formula; space group; case; theory; estimated surface bandgap Eg [eV]
BeCd₂MoO₆; #4; (100) slab; ML-r2SCAN+U; 2.59
NaLa6TaI12; R-3; (11-26) surface; ML-r2SCAN+rVV10; 0.53
strontium zinc oxysulfide; #63; (100) slab; ML-r²SCAN; 2.58
Sr₃PdSb₂; #62; (001) slab; ML-r²SCAN; 0.20
Sr₂Mn₃Nb₅Al₃Bi₂O₂₅; #2; (1-10) slab; ML-r2SCAN+U; 1.71
YBi(PO₄)₂; #119; (110) slab; ML-r²SCAN; 4.38
La₄Si₂O₇S₃; #141; (101) slab; ML-r²SCAN; 2.51
YS4; C2/c; (10-1) surface; ML-r2SCAN+rVV10; 1.16
ScGaTe₂Se; #147; (1-10) slab; ML-r2SCAN+rVV10; 0.70
C₄H₃KN₂O₄; #15; (010) slab; ML-r2SCAN+rVV10; 2.96
C₁₈H₁₉N; #5; (001) slab; ML-r²SCAN; 3.33
silicon diiodide; #164; (11-20) slab; ML-r2SCAN+rVV10; 1.87
Sr₃BP₃; #62; (101) slab; ML-r2SCAN+rVV10; 0.94
BaMgSi; Pnma; (100) surface; ML-r²SCAN; 0.20
SrNi₂(AsO₄)₂; #148; (01-15) slab; ML-r2SCAN+U; 3.10
Na₂AgP; #63; (100) slab; ML-r²SCAN; 0.98
MgGe₄O₉; #150; (10-10) slab; ML-r²SCAN; 2.60
MgTi₂O₂(VO₄)₂; #14; (001) slab; ML-r²SCAN; 2.65
CaAl₂Hf₂O₈; #147; (0001) slab; ML-r²SCAN; 4.92
SrRh₂Se₄; #166; (0001) slab; ML-r2SCAN+rVV10; 0.32
Y2PdSe4; C2/m; (001) surface; ML-r2SCAN+rVV10; 0.43
SrEuH₅Ir; #161; (01-15) slab; ML-r2SCAN+rVV10; 0.54
SiSbSe; #198; (210) slab; ML-r²SCAN; 0.56
ordered Mg₀.₇₅Cd₀.₂₅Te; #115; (112) slab; ML-r2SCAN+rVV10; 2.45
Ag₂CdGeSe₂S₂; #42; (110) slab; ML-r²SCAN; 0.52
AgInI2; P-421m; (110) surface; ML-r2SCAN+rVV10; 1.54
zinc selenogallate; #121; (001) slab; ML-r2SCAN+rVV10; 1.46
Ba₁₅Sc₆Al₄O₃₀; #42; (210) slab; ML-r2SCAN+U; 2.30
InGa₂BiO₆; #15; (110) slab; ML-r²SCAN; 2.83
AgPdAlO4; Imma; (011) surface; ML-r²SCAN; 0.02
MgBe₂N₂; #164; (10-10) slab; ML-r²SCAN; 2.56
C₅H₅CoSe₅O₃; #2; (010) slab; ML-r2SCAN+rVV10; 0.46